Machine-learning estimates, not calculations

surrogate HSE06 run on diamond cubic Si, Bi at a Si site next to a Co atom at an interstitial site finished: binding energy (positive if they attract) (Bi_Si(+1) + Co_i(+1) → Bi_Si–Co_i(+2)) = -0.42 eV
ML-estimated HSE06 run on zinc-blende ZnSe, single O interstitial and substitutional I on the Se site side by side finished: E_B (neutral) = 0.08 eV
estimated HSE06 run on rock-salt MgO, aluminum atom occupying a magnesium site next to a K_Mg substitution finished: energy released by the reaction Al_Mg(+1) + K_Mg(-1) → Al_Mg–K_Mg(0) = 0.58 eV
ML-estimated HSE06 run on monoclinic HfO2, P_O substitution paired with an extra, interstitial H atom (remark: shallow levels aren't counted) finished: location of ε(0/-2) above the valence band edge = 4.54 eV
ML-HSE06 run on cubic Sc2O3 (Ia-3), complex of Na replacing a Sc atom and a F atom at an interstitial site finished: binding energy of the -1 complex = 1.54 eV
surrogate HSE06 run on β-Ga2O3, Ga interstitial next to an O_i interstitial finished: binding energy (positive if they attract) (Ga_i(+3) + O_i(-2) → Ga_i–O_i(+1)) = 3.6 eV
surrogate HSE06 run on wurtzite GaN, C on N's site next to interstitial Cu (remark: shallow levels aren't counted) finished: position of the +2/+1 level above the VBM = 0.16 eV
surrogate HSE06 run on bulk 2H-WS2, single O atom replacing S and Ga occupying one W site side by side (remark: shallow levels aren't counted) finished: -1/-2 level, VBM-referenced = 0.59 eV
estimated HSE06 run on 4H-SiC, Cu interstitial adjacent to a vanadium interstitial finished: binding energy of the complex for neutral defects (energy released on pairing) = 1.52 eV
estimated HSE06 run on alpha-Al2O3 (R-3c), Cr interstitial and Ca at a site normally held by Al on neighbouring sites finished: association energy for Ca_Al(0) + Cr_i(+3) → Ca_Al–Cr_i(+3) = 0.92 eV
ML-estimated HSE06 run on diamond, carbon interstitial paired with interstitial nitrogen finished: association energy for C_i(0) + N_i(-1) → C_i–N_i(-1) = 4.53 eV
surrogate HSE06 run on α-quartz SiO2, complex of a V_O vacancy and a Na atom at an interstitial site finished: binding energy (attraction positive) for v_O(0) + Na_i(0) → v_O–Na_i(0) = 1.35 eV
estimated r2SCAN run on ZrO2 (P42/nmc), vacancy-mediated Ga_Zr (V_Zr partner) in charge state -5, tetragonal finished: diffusion barrier = 2.61 eV
ML-HSE06 run on HfZrO4 (Pc), nearest-neighbor pair of Na replacing a Zr atom and a C atom occupying an O site, an ordered alloy finished: binding energy for E_F pinned at mid-gap = 3.33 eV
estimated HSE06 run on wurtzite BeO, +2 state of Mo on interstitial sites finished: migration barrier = 2.17 eV
ML-predicted HSE06 run on wurtzite AlN, vacancy of N next to a vacancy of N finished: binding energy (positive if they attract) (v_N(+1) + v_N(+1) → v_N–v_N(+2)) = -0.35 eV
surrogate r2SCAN run on zinc-blende GaP, Pd_i, q = +1 finished: migration barrier = 0.37 eV
surrogate HSE06 run on zinc-blende BN, Na_B substitutional defect immediately neighbouring the Si-on-B substitution (remark: shallow levels aren't counted) finished: position of the +1/0 level above the VBM = 0.96 eV
ML-estimated HSE06 run on bixbyite In2O3, Al at an In site paired with a P_In substitution finished: binding energy (positive if they attract) (between neutral defects) = 0.24 eV
ML-estimated HSE06 run on diamond-cubic Ge (Fd-3m), Be_Ge substitution paired with a Co_Ge substitution (remark: shallow levels aren't counted) finished: -1/-2 level, VBM-referenced = 0.26 eV
estimated HSE06 run on 2H-MoS2 (P63/mmc), Cl atom at an interstitial site beside Ca substituting for Mo finished: complex binding energy, Ca_Mo(0) + Cl_i(+1) → Ca_Mo–Cl_i(+1) = 1.21 eV
ML-predicted r2SCAN run on ZrN (Fm-3m), Nb on N moving with a neighbouring V_N, rock-salt finished: hopping barrier for long-range diffusion = 3.93 eV